# Approximate values from a learned model

orthorhombic Al6Sn16Bi3SbAs2 (space group Pmmm), neutral antimony monovacancy (V_{Sb}), Sb-rich by ML-r²SCAN+rVV10 → E_f (unrelaxed) 1.92 eV
orthorhombic YAgSe2 (space group P212121), fluorine-for-selenium substitution (F_{Se}) by ML-HSE06 (remark: further charges may be stable) → E_c − ε(0/-) 0.26 eV
Cd3GeAs2Te2 (space group I-4m2) by ML-r2SCAN → theoretical density 5.64 g cm⁻³
MgCr6S8 (space group R-3) by ML-r2SCAN → largest sphere-integrated spin magnetic moment 2.95 μ_B
tetragonal LiAgPbI4 (space group I-4) by ML-r²SCAN+rVV10 shifted to the HSE06 gap → static refractive index n(0) 2.21
trigonal SiO2 (space group P3221), phosphorus-for-silicon substitution (P_{Si}), in the growth regime where the defect forms most readily by ML-r²SCAN with HSE06 band edges (remark: further charges may be stable) → formation energy at the VBM for charge state -1 8.61 eV
Ba3Gd2UO9 (space group P-3m1) by ML-r²SCAN shifted to the HSE06 gap → constringence 34.1
orthorhombic SrTeSe3 (space group Pnma) by ML-r²SCAN+rVV10 → predicted E_g^dir (with SOC) 1.07 eV
LiCrSi2O6 (space group Ima2) by ML-r²SCAN+U → universal anisotropy 0.37
P43212 Cu2S(100) on I-42d CuGaSe2(110) by ML-r²SCAN+rVV10 with HSE06 band edges → conduction band offset of the film with respect to the substrate 0.00 eV
hexagonal BaCa2In6O12 (space group P-6) by ML-HSE06 → birefringence magnitude 0.026
monoclinic K3MoF7 (space group Cm) by ML-r²SCAN+U → highest LO phonon frequency at Γ 587 cm⁻¹